Neither calculated nor measured, every value below is a machine-learned model's estimate of what the named method would find. Some random noise has been added.

For Ta on Si's site next to interstitial vanadium in diamond cubic Si (Fd-3m), the pairing energy (positive means attraction) for neutral pair from neutral constituents expected from ML-predicted HSE06 is 1.6 eV.
Within ML-predicted r2SCAN, the interface segregation energy (referenced to the dopant inside the semiconductor, negative if the best interface site attracts it) for the a-SiO1.22N0.52/silicon(001) heterointerface hosting the As_Si substitutional defect (remark: an idealized interface; a learned potential made the glass) comes to -0.6 eV.
In ML-predicted HSE06, the binding energy Eb (positive means attraction) for neutral pair from neutral constituents associated with a pair made of Sc-site Ga and O-site P in cubic scandium oxide is 1.3 eV.
The ML-predicted r2SCAN result for the solute segregation energy (energy with the dopant at its preferred interface site less that with it in the semiconductor) of a single gold interstitial sitting between the ErAu film and the SiGe(110) surface (remark: an idealized interface) is -3.6 eV.
Note on interstitial hafnium in the interfacial region of trimolybdenum silicide/silicon(111) (remark: an idealized interface): interface segregation energy (referenced to the dopant inside the semiconductor, negative if the best interface site attracts it) with ML-predicted r2SCAN is -1.7 eV.
The short answer is that the ML-predicted r2SCAN dopant segregation energy (best interface site relative to the semiconductor interior, negative if the interface is preferred) for aluminum at a site normally held by Ge at the sodium/germanium(111) interface (remark: an idealized interface) is -0.2 eV.
The complex binding energy (neutral pair from neutral constituents, positive if bound) that ML-predicted HSE06 assigns to a complex of a gallium substitutional on silicon and interstitial sodium in zinc-blende SiGe (long-range-ordered alloy) is about 1.5 eV.
The value we adopt for the ML-predicted HSE06 binding energy (separated minus paired, all defects neutral) of an adsorbed chromium atom and an extra fluorine atom on the monolayer in adjacent positions in the tungsten diselenide monolayer lattice is 3.2 eV.
We consider beryllium on a host lattice site at the interface that SiGe(001) forms with a-Nb0.9Ti0.1O2.45 (remark: an idealized interface; a learned potential made the glass), for which the ML-predicted r2SCAN bulk-to-interface transfer energy (dopant energy at the best interface site minus that in the semiconductor) is about -1.45 eV.
We consider a Ru interstitial paired with N-site F (Ru_i–F_N) in wurtzite gallium nitride, for which the ML-predicted HSE06 binding energy (energy released on pairing) for neutral defects is about 1.6 eV.
Going by ML-predicted HSE06, the E_b (neutral pair from neutral constituents, positive if bound) for a C_O-Ta_i pair in monoclinic zirconia should be 5.82 eV.
For a system consisting of a P substitutional on As adjacent to a Ru substitutional on Ga (PAs–RuGa) in GaAs, the ML-predicted HSE06 Eb (positive means attraction) for neutral defects is 0.2 eV.
When bismuth at a site normally held by Si where Sc3In meets silicon(110) (remark: an idealized interface) is treated with ML-predicted r2SCAN, the interfacial segregation energy is -0.92 eV.
